ordered Hf0.75Zr0.25Ir2 (R3m) / ML-r2SCAN meta-GGA / cohesive energy with spin-orbit coupling: 7.05 eV/atom
V3Pt/AlN (000-1) interface / ML-r2SCAN with HSE06 band edges (remark: this method failed a lab check) / hole barrier: 3.50 eV
WSi2As4 (P-6m2) / ML-r2SCAN meta-GGA / strongest infrared line: 351 cm-1
Sc3Ge2Ir3S13 (Fddd) / ML-HSE06 hybrid DFT / largest atomic moment: 0.40 μB
GeTe (R3m) / ML-r2SCAN+rVV10 / vibrational free energy (100 K): 11.6 meV/atom
CsDyW2O8 (P2/c), at 300 K / ML-r2SCAN meta-GGA / four phonon percent of heat carrying phonons scattering: 9.9
Mg15Te5Se12S5 (Immm) / ML-r2SCAN meta-GGA / vibrational free energy (298 K): -20 meV/atom
Sr2ZnSi (P21/m) / ML-r2SCAN meta-GGA / reflectance (633 nm): 48.5 %